Machine-learning estimates for real and hypothetical materials

Calculations on Pt₃Sn(111)/Al₂O₃(100) (β-gallia type) with ML-r2SCAN+rVV10 with HSE06 band edges yield an n-type SBH of 3.44 eV.

With ML-r2SCAN+rVV10 with HSE06 band edges, we obtain for Au(001)/orthorhombic perovskite-type LaInO₃(001) an n-type SBH of 2.17 eV.

With ML-r2SCAN+rVV10 with HSE06 band edges, we obtain for Cu(111)/zircon-type YPO₄(100) an n-type SBH of 3.64 eV.

Calculations on Sn(100) on SrF2(111) (fluorite structure) with ML-r2SCAN+rVV10 with HSE06 band edges yield an n-type SBH of 3.61 eV.

Calculations on W(110)/wolframite-type ZnWO₄(010) with ML-r2SCAN+rVV10 with HSE06 band edges yield an n-type SBH of 0.36 eV.

With ML-r2SCAN+rVV10 with HSE06 band edges, we obtain for Cu(001)/zircon-type ScPO₄(100) an n-type SBH of 1.96 eV.

Calculations on V(110)/scheelite-type CaMoO₄(001) with ML-r2SCAN+rVV10 with HSE06 band edges yield an n-type SBH of 0.57 eV.

Calculations on Cr(110) on LaOCl(001) (matlockite structure) with ML-r2SCAN+rVV10 with HSE06 band edges yield an n-type SBH of 1.39 eV.

With ML-r2SCAN+rVV10 with HSE06 band edges, we obtain for Rh(111) on Sc2O3(110) (bixbyite structure) an n-type SBH of 2.66 eV.

Calculations on Tl(0001)/rock salt-type BaO(001) with ML-r2SCAN+rVV10 with HSE06 band edges yield an n-type SBH of 1.44 eV.

With ML-r2SCAN+rVV10 with HSE06 band edges, we obtain for CuAu(101)/wurtzite-type BeO(112̄0) an n-type SBH of 5.47 eV.

Calculations on Be(0001)/zircon-type HfSiO₄(100) with ML-r2SCAN+rVV10 with HSE06 band edges yield an n-type SBH of 2.62 eV.